Machine-learning estimates, not calculations

Calculations on the tetragonal Ba$_3$SiO$_5$(110)/hexagonal ZnO(11-20) interface with ML-r²SCAN+rVV10 yield a W$_{sep}$ of 1.59 J m⁻².

With ML-r²SCAN+rVV10, we obtain for the hexagonal Hf$_5$Si$_3$(10-10)/rhombohedral NdAlO$_3$(11-20) interface (remark: this method failed a lab check: work of separation) a W$_{sep}$ of 2.83 J m⁻².

With ML-r²SCAN+rVV10, we obtain for the chalcopyrite-type CuPN$_2$(110)/orthorhombic CuSbS$_2$(001) interface a W$_{sep}$ of 1.03 J m⁻².

Calculations on F-43m HoNiSb(110) on Fm-3m Li2Te(110) with ML-r²SCAN+rVV10 yield a W$_{sep}$ of 1.19 J m⁻².

Calculations on the tetragonal WSi$_2$(001)/orthorhombic CaTi$_2$O$_4$(010) interface with ML-r²SCAN+rVV10 yield a W$_{sep}$ of 2.88 J m⁻².

With ML-r²SCAN+rVV10, we obtain for Pnma BaBr2(001) on P21/c ZnAs2(100) a W$_{sep}$ of 0.33 J m⁻².

With ML-r²SCAN+rVV10, we obtain for P-3m1 PtSe2(0001) on Fm-3m Ir2P(111) a W$_{sep}$ of 1.85 J m⁻².

With ML-r²SCAN+rVV10, we obtain for Fm-3m Pt(110) on P213 PdGa(110) a W$_{sep}$ of 4.37 J m⁻².

Calculations on the rhombohedral Y$_2$C(0001)/hexagonal NbAu$_2$(10-10) interface with ML-r²SCAN+rVV10 yield a W$_{sep}$ of 3.48 J m⁻².

Calculations on Fe(110) deposited on InTaO$_4$(010) with ML-r²SCAN+rVV10 (remark: this method failed a lab check: a work of adhesion's change between two substrates) yield a W$_{sep}$ of 2.04 J m⁻².

Calculations on Fm-3m Co(100) on Cmc21 K2S3(100) with ML-r²SCAN+rVV10 (remark: this method failed a lab check: work of separation) yield a W$_{sep}$ of 1.87 J m⁻².

Calculations on P-31m SrSb2O6(10-11) on Fm-3m SnTe(110) with ML-r²SCAN+rVV10 yield a W$_{sep}$ of 0.5 J m⁻².

Calculations on the B2 TiRe(110)/hexagonal Nb$_2$GaC(10-10) interface with ML-r²SCAN+rVV10 yield a W$_{sep}$ of 3.54 J m⁻².

Calculations on the hexagonal La(0001)/δ-Ni$_2$Si(001) interface with ML-r²SCAN+rVV10 yield a W$_{sep}$ of 3.35 J m⁻².

Calculations on the palmierite-type Ba$_3$P$_2$O$_8$(0001)/cubic Rb$_2$S(111) interface with ML-r²SCAN+rVV10 yield a W$_{sep}$ of 0.8 J m⁻².

Calculations on the tetragonal V$_3$B$_2$(100)/hexagonal InN(11-20) interface with ML-r²SCAN+rVV10 (remark: this method failed a lab check: work of separation) yield a W$_{sep}$ of 4.16 J m⁻².

With ML-r²SCAN+rVV10, we obtain for the fcc Cu(111)/rock-salt PaAs(100) interface a W$_{sep}$ of 2.25 J m⁻².

With ML-r²SCAN+rVV10, we obtain for P-3m1 Ag2F(10-10) on Fm-3m Li2S(110) (remark: this method failed a lab check: work of separation) a W$_{sep}$ of 1.44 J m⁻².

Calculations on the cubic NaBr(100)/cubic CdSe(110) interface with ML-r²SCAN+rVV10 yield a W$_{sep}$ of 0.33 J m⁻².

Calculations on the tetragonal CdAs$_2$(110)/tetragonal SnO$_2$(100) interface with ML-r²SCAN+rVV10 yield a W$_{sep}$ of 0.81 J m⁻².

With ML-r²SCAN+rVV10, we obtain for the defect chalcopyrite ZnAl$_2$Te$_4$(100)/orthorhombic YCuS$_2$(100) interface a W$_{sep}$ of 0.21 J m⁻².

Calculations on the scheelite-type SrZnF$_4$(101)/scheelite CaWO$_4$(101) interface with ML-r²SCAN+rVV10 yield a W$_{sep}$ of 1.57 J m⁻².

With ML-r²SCAN+rVV10, we obtain for the cubic Ni$_3$Ge(110)/hexagonal Pt$_2$B(10-10) interface a W$_{sep}$ of 4.08 J m⁻².

Calculations on Pd(001) on TaSi2(10−11) (C40 structure) with ML-r²SCAN+rVV10 (remark: this method has passed no lab check, and failed one on pairs that react) yield a W$_{sep}$ of 4.44 J m⁻².